This document contains no calculations or measurements, only machine-learned estimates of what each named method would give. Some random noise has been added.

Entry for Cu(001)/V2C(111) with 5.6e14 atoms/cm² of boron between film and substrate (remark: this method has passed no lab check, and failed one on pairs that react): surrogate r2SCAN+rVV10 film-substrate work of separation (including relaxation, with the impurity remaining on the surface where it is more stable) = about 3.81 J/m^2.
If surrogate r2SCAN+rVV10 is used for an overlayer of TiN(001) on tungsten carbide-type TaN(10-10) with 9.5e14 sulfur atoms per square centimetre at the buried interface (remark: this method has passed no lab check, and failed one on pairs that react), the resulting relaxed film-substrate work of separation is about 0.4 J/m^2.
Property: relaxed work of separation (cost per unit area of detaching the film, with the impurity on the more favourable face); system: the W(110)-on-NbN(110) interface carrying fluorine at a coverage of 1/4 ML (remark: this method has passed no lab check, and failed one on pairs that react); surrogate r2SCAN+rVV10 value: 1.7 J/m^2.
Q: What is the surrogate r2SCAN relaxed adhesion energy (work per area to split the interface, minimized over which surface keeps the impurity) for an interface holding 6.8 atoms of boron per square nanometre between Cu(111) and Ru-terminated RuSi(111) (remark: not checked against measurements)? A: 3.0 J/m^2.
For the relaxed work of separation for the Pb(001)/N-terminated Ti3AlN(001) boundary decorated with boron at an areal density of 5.2 nm^-2 (remark: not checked against measurements), the surrogate r2SCAN value is 1.01 J/m^2.
At the surrogate r2SCAN level, the relaxed work of separation (cost per unit area of detaching the film, with the impurity on the more favourable face) for Nb(110) on Ta2C(0001) with an amount of chromium equivalent to 1/2 ML trapped beneath the film (remark: not checked against measurements) is about 3.8 J/m^2.
With surrogate r2SCAN, the work of separation after relaxation for a film of Na(110) on Sc2O3(110) with a sheet density of 6.6e14 chlorine atoms per cm² at the interface (remark: not checked against measurements) is 1.0 J/m^2.
With the surrogate r2SCAN functional, the relaxed interfacial work of separation for Cr(110) on Y2O3(110) with manganese at an areal density of 8.8 nm^-2 between them (remark: not checked against measurements) works out to about 2.47 J/m^2.
The relaxed film-substrate work of separation obtained with surrogate r2SCAN for the TiN(001)/PtSi(111) boundary decorated with 4.5e14 chromium atoms per square centimetre (remark: not checked against measurements) is 1.8 J/m^2.
Turning to La2O3(0001) coated with Co(0001), with nitrogen at 12.5 atoms per nm² at the boundary (remark: this method failed a lab check: a work of adhesion's change between two substrates), the surrogate r2SCAN+rVV10 film-substrate work of separation (including relaxation, with the impurity remaining on the surface where it is more stable) amounts to 1.0 J/m^2.
Within surrogate r2SCAN, the work of adhesion (energy per area to part the interface into relaxed surfaces, leaving the impurity where the energy is lower) for an overlayer of Ni(001) on bixbyite-type In2O3(110) with fluorine at a dose of 9.6e14 cm^-2 at the buried interface (remark: not checked against measurements) comes to 0.68 J/m^2.
In surrogate r2SCAN, the film-substrate work of separation (including relaxation, with the impurity remaining on the surface where it is more stable) associated with Nb(110) in contact with Nb2O5(111) across an interface containing oxygen at a coverage of 1/3 ML (remark: not checked against measurements) is 1.31 J/m^2.
For reference, the surrogate r2SCAN film-substrate work of separation (including relaxation, with the impurity remaining on the surface where it is more stable) for the interface between Sb(0001) and C54-type TiSi2(111) containing 1.43 ML of chromium (remark: not checked against measurements) is 1.8 J/m^2.
In surrogate r2SCAN, the separation energy per unit area (after relaxation, impurity kept on the side that minimizes the energy) associated with the Cu(111)/NiSi(011) junction incorporating chlorine at 3.8 atoms per nm² (remark: not checked against measurements) is about 0.52 J/m^2.
The surrogate r2SCAN data give the work of adhesion (energy per area to part the interface into relaxed surfaces, leaving the impurity where the energy is lower) for Ti-terminated TiB2(0001) coated with Cu(001), with an amount of nitrogen equivalent to 0.83 ML at the boundary (remark: not checked against measurements) as 2.53 J/m^2.
Turning to an interface holding aluminum at 6.7 atoms per nm² between Au(111) and TiN(001) (remark: not checked against measurements), the surrogate r2SCAN relaxed work of separation (cost per unit area of detaching the film, with the impurity on the more favourable face) amounts to 1.05 J/m^2.
